Estimates from a network trained on simulations for materials that may not exist:

We ran ML-HSE06 hybrid DFT on Rb3VO(GeO3)(O2)2 [P-1] and found that its ε_inf is 2.53.